# Machine-learning estimates for real and hypothetical materials (not first-principles results)

## AlCr on amorphous SiO2
ML-r2SCAN meta-GGA results
remark: a learned potential made the glass
work per unit area to separate the interface without relaxation: 0.7 J/m2

## NbW on amorphous SiO2
ML-r2SCAN meta-GGA results
remark: a learned potential made the glass
work per unit area to separate the interface without relaxation: 2.2 J/m2

## film of crystalline W3MoN4 on amorphous HfO2
ML-r2SCAN meta-GGA results
remark: a learned potential made the glass
work per unit area to separate the interface without relaxation: 1.7 J/m2

## largely disordered LuV on amorphous Al2O3
ML-r2SCAN meta-GGA results
remark: a learned potential made the glass
work per unit area to separate the interface without relaxation: 4.3 J/m2

## film of Cd3Ni on amorphous HfO2
ML-r2SCAN meta-GGA results
remark: a learned potential made the glass
work per unit area to separate the interface without relaxation: 0.6 J/m2

## film of MnSi on amorphous ZrO2, interfacial oxygen 7 nm⁻²
ML-r2SCAN meta-GGA results
remark: a learned potential made the glass
work per unit area to separate the interface without relaxation: 3.0 J/m2

## film of Pt3Fe on amorphous ZrO2
ML-r2SCAN meta-GGA results
remark: a learned potential made the glass
work per unit area to separate the interface without relaxation: 1.7 J/m2

## film of Nb3Ga on amorphous ZrO2
ML-r2SCAN meta-GGA results
remark: a learned potential made the glass
work per unit area to separate the interface without relaxation: 2.4 J/m2